Properties predicted by machine learning for real and hypothetical materials (not calculations)

[ML-PBEsol+U] Gd2MnSm2O7 (C2/m): maximum polar-mode LO frequency ωLO = 624 cm-1